# Estimates from a network trained on simulations for possibly hypothetical materials

When Rb2Na2GeO4 (P-1, no. 2) is calculated with ML-r²SCAN, the total infrared intensity is 2843 km/mol. We ran ML-r²SCAN on Co3FeAs4 (Pm, no. 6) and found that its resistivity times mean free path along best axis is 18 ×10⁻¹⁶ Ω m². When ZrTi4TlSi2Sb5 (I4/mmm) is calculated with ML-r²SCAN, the magnetic moment is 0.00 μB/atom. When TaP (101) [I4_1md] on top of HfIr3 (111) [Pm-3m] is calculated with ML-r2SCAN+rVV10, the shortest distance across is 2.3 Å. When Ti2HBrCl2 (R3m, no. 160) is calculated with ML-r2SCAN + spin-orbit coupling, the valence spin splitting coefficient α is 0.175 eV Å. We ran ML-r2SCAN+rVV10 on C12H22V2O2Tc2 (P-1) and found that its Poisson ratio is 0.26. We ran ML-r2SCAN+U+rVV10 on NiIrCl5 (Fddd, no. 70) and found that its distance to the next conduction band of its spin is 0.0 eV. When Ga2MgSnO6 (P2_1/c, no. 14) (at T = 300 K) is calculated with ML-r²SCAN, the heat capacity weighted anharmonic linewidth percent of frequency is 2.7. When Sr6Mg2Nb5N6 (P-3c1, no. 165) is calculated with ML-r2SCAN+rVV10, the rms Fermi velocity is 3.4 ×10⁵ m/s. We ran ML-r2SCAN+U on Cu2Ti3Si(VO4)6 (R3) and found that its electron mass (along c) is 7 m_e. When LaCaIn2Si2 (P-3m1, no. 164) is calculated with ML-r²SCAN, the Debye temperature is 299 K. When KNaCaNbAs3 (Pnma, no. 62) is calculated with ML-r²SCAN, the electron Frohlich coupling is 1.4. We ran ML-r²SCAN on MgCa4Zn (Amm2, no. 38) and found that its colour CIELAB (L*) is 88. We ran ML-r2SCAN + spin-orbit coupling on BaLaMnN4 (P21/m) and found that its valence spin splitting is 0.0 meV. When Ta4Mo3Os (Pmmm, no. 47) is calculated with ML-r²SCAN, the interband ε2 (1.25 eV) is 32. We ran ML-r2SCAN+rVV10 on Pb2BiAuTe2O3 (Pmmn, no. 59) (at T = 300 K) and found that its heat capacity weighted anharmonic linewidth percent of frequency is 6.4. When amorphous Zr95Pb5 oxide is calculated with ML-r2SCAN with HSE06's shift (remark: a learned potential made the glass; this method failed a lab check), the refractive index at 633 nm is 2.22. When MgTcF6 (R-3, no. 148) is calculated with ML-r2SCAN+U, the vibrational free energy (100 K) is 57 meV/atom. When Na6Te2O9 (C2/c, no. 15) is calculated with ML-r²SCAN, the estimated gap slope with log volume is -3.3 eV. We ran ML-r2SCAN+rVV10 on CuScTe2 (P2/m) and found that its elastic constant (C66) is 30 GPa. We ran ML-r²SCAN on Zr2VIr9Ru6W2 (I4/m) and found that its interband ε2 (1.25 eV) is 51. When HfCu2Sb2Pd (Fmm2) is calculated with ML-r²SCAN, the states at Fermi level with spin-orbit coupling is 0.15 per eV per atom. When TlZrBiS4 (Pbam) is calculated with ML-r²SCAN, the electron mass (along c) is 1.4 m_e. When NaGaThCl6 (P4_2nm, no. 102) is calculated with ML-r2SCAN+rVV10, the cohesive energy is 4.1 eV/atom. When La2Ni3GaSn4 (P-4m2, no. 115) is calculated with ML-r²SCAN, the lowest plasma frequency is 2.7 eV. We ran ML-r²SCAN on Cs2KInAs2 (Ibam, no. 72) and found that its r2SCAN gap without the coupling is 1.2 eV. We ran ML-r2SCAN+U shifted to the HSE06 gap on Sr4Zr3O9 (P321, no. 150) and found that its refractive index at 589 nm is 2.2. When Sr2TaMoO6 (I4/m, no. 87) is calculated with ML-r2SCAN+U, the hole mass (in the ab plane) is 2.3 m_e. We ran ML-r²SCAN on NbCuSbBa (Pmmm, no. 47) and found that its interband ε2 (0.5 eV) is 16. We ran ML-r2SCAN+rVV10 shifted to the HSE06 gap on Tl6V4Ge3As2O18 (P-3m1, no. 164) and found that its refractive index at long wavelengths is 2.1. We ran ML-r²SCAN on Hf2ScN (P63/mmc) and found that its formation energy with spin-orbit coupling is -1.0 eV/atom. We ran ML-r²SCAN on Sc2HfTiC4 (P-6m2) and found that its transverse sound speed is 4.5 km/s.